# A fitted model's guesses for real and hypothetical materials (not simulated directly)

| crystal | symmetry | case | functional | result |
|---|---|---|---|---|
| BaNi3O14P4 | #14 | - | ML-r2SCAN+U and HSE06 | ε(0) 7 |
| Zr8SnSi7 | P-1 | (1-11) surface | an ML model of the study of adsorption in HSE06+D4 (starting from r2SCAN's structures) | ΔE_ads of H (HSE06-D4) -0.4 eV |
| HfTi2C | P2 | - | ML-r2SCAN meta-GGA | estimated band gap 0.0 eV |
| ordered KNa0.5Li0.5Se | #72 | - | ML-r2SCAN+rVV10 | hole mass 2.0 m₀ |